Machine-learning estimates for possibly hypothetical materials

Calculations on Ga2Au2MoY [P-6m2] with ML-r²SCAN yield a Debye temperature T_D of 280 K.
Calculations on La2Pt9Ga [Cmmm] with ML-r²SCAN yield a Debye temperature T_D of 252 K.
Calculations on Ba4GeP4 [P42/nmc] with ML-r²SCAN yield a Debye temperature T_D of 231 K.
With ML-r²SCAN, we obtain for PdCr4CaN [C2/m] a Debye temperature T_D of 427 K.
With ML-r²SCAN, we obtain for Rh2In2Mg4Hf [Fm-3m] a Debye temperature T_D of 270 K.
Calculations on Ag5IrSc6 [Immm] with ML-r²SCAN yield a Debye temperature T_D of 272 K.
Calculations on Co6Mg2GeSb3N3 [P2] with ML-r²SCAN yield a Debye temperature T_D of 390 K.
With ML-r²SCAN, we obtain for Mo5O2 [C2/m] a Debye temperature T_D of 482 K.
Calculations on VAlLaCa [Cmcm] with ML-r²SCAN yield a Debye temperature T_D of 270 K.
Calculations on Dy3O4I [P4/mmm] with ML-r²SCAN yield a Debye temperature T_D of 266 K.
With ML-r²SCAN, we obtain for VRuYB2 [Fddd] a Debye temperature T_D of 499 K.
With ML-r²SCAN, we obtain for La8Sb16Ir7Pd8Rh [P3m1] a Debye temperature T_D of 243 K.
Calculations on Ir2Ag4Ga5MgDy2 [Pnma] with ML-r²SCAN yield a Debye temperature T_D of 269 K.
With ML-r2SCAN+U, we obtain for BaSc2P4O14 [P-1] a Debye temperature T_D of 475 K.
Calculations on NiMg3O4 [P-6m2] with ML-r2SCAN+U yield a Debye temperature T_D of 814 K.
Calculations on Ag3RbSe2 [C2/m] with ML-r²SCAN yield a Debye temperature T_D of 157 K.
With ML-r²SCAN, we obtain for Zn2CuV [P4/mmm] a Debye temperature T_D of 401 K.
With ML-r²SCAN, we obtain for trivanadium tetrasulfide (V3S4) [Pm] a Debye temperature T_D of 489 K.
Calculations on Ca2GaF8 [C2/m] with ML-r²SCAN yield a Debye temperature T_D of 384 K.
Calculations on SmRhZn2 [Cmcm] with ML-r²SCAN yield a Debye temperature T_D of 220 K.
Calculations on Al3Cu2IrZr3 [P-62m] with ML-r²SCAN yield a Debye temperature T_D of 407 K.
Calculations on Pd5LaCaSb2 [P4/mmm] with ML-r²SCAN yield a Debye temperature T_D of 218 K.
With ML-r²SCAN, we obtain for Pt9MnGa2 [P4/mmm] a Debye temperature T_D of 290 K.
With ML-r²SCAN, we obtain for CuNiRu [C2/m] a Debye temperature T_D of 447 K.
Calculations on ZnAsN [Cm] with ML-r2SCAN+rVV10 yield a Debye temperature T_D of 237 K.
Calculations on Ba2Pd4Ge3Sb [P-4m2] with ML-r²SCAN yield a Debye temperature T_D of 217 K.
Calculations on Y2Rh4AlGa3 [P-4m2] with ML-r²SCAN yield a Debye temperature T_D of 246 K.
Calculations on Pd3Ir4Sc2Li4 [I4/mmm] with ML-r²SCAN yield a Debye temperature T_D of 316 K.
Calculations on C26H28SrN4O8 [P-1] with ML-r2SCAN+rVV10 yield a Debye temperature T_D of 329 K.
Calculations on Pd4Al2Y3Ca [Immm] with ML-r²SCAN yield a Debye temperature T_D of 242 K.
Calculations on Y2ZrMg [P4/mmm] with ML-r²SCAN yield a Debye temperature T_D of 276 K.
Calculations on Ho2GeO5 [P2_1/c] with ML-r²SCAN yield a Debye temperature T_D of 378 K.